According to ML-r2SCAN, dilute-limit Cu incorporation in gallium (Ga) [No. 223] has a heat of solution with respect to the pure elemental solute of 0.15 eV.